Estimates, from a fitted model

compound | ML-estimated bandgap [eV]
Cs₂Ge₃(SbS₅)₂: 2.52
CdSe₀.₄₈S₀.₅₂: 2.01
LiCuPS₃: 2.72
Al₀.₈₄In₀.₁₆N: 4.49
AlTePAs₂: 1.24
SnH₅CN₂Cl₃: 3.42
Rb₂Mn(MoO₃)₂: 1.54
Cu₀.₄₆₅Ga₀.₄₃Ge₀.₅₆₅S₁.₄Se₀.₆: 2.19
InGaCu0.96Au0.04S3.5: 1.90
Rb₂NaBi(ClBr₂)₂: 2.71
Sr3Er1.96In0.04P4S16: 3.11
VOBr₃: 1.68
Ba₃YbFe₃O₉: 2.15
BaNa₂HfSe₄ [R3c]: 2.65
LiGa₀.₄In₀.₆Te₂: 1.79
Rb₂ZnS₂: 3.96
Co₀.₈Cu₀.₂Cr₂O₄ [Fddd]: 2.55
CdSeO₅: 3.94
Ge0.2Pb0.8S: 1.41
Tl₆In₃Fe₄Sb₃Te₁₈: 0.50
RbSiBiPbO₅: 3.19
Ca₂Cr₂H₂O₉: 2.60
NbNaTe3: 0.45
ZrS₁.₆₁Se₀.₃₉: 1.60